Estimates, from a fitted model

# ML-estimated fundamental gap [eV]; ML-estimated atomic volume Ω [Å³]; ML-estimated shear modulus [gigapascals]; ML-estimated static dielectric constant ε(0); ML-estimated bulk modulus K [GPa]
Ce3Cr8Se20, 0.57 21.3 31 18.0 61
CdIn6Te10, 1.0 34.8 14 12.7 27.2
GeLi0.425Na0.075Pb1.75S4, 2.1 24.1 17 36.8 33.8
Ga3.5In0.5SnSe7, 2.4 26.6 17 13.4 32.3
CuSbPbS1.1Se1.9, 1.0 24.5 17 39.2 34.5
EuHO, 1.7 14.32 35 12.5 56
SrZn5S6O24, 6.4 12.14 32 7.8 57
TiBrP0.8As0.2, 0.52 22.6 23 22.0 32.1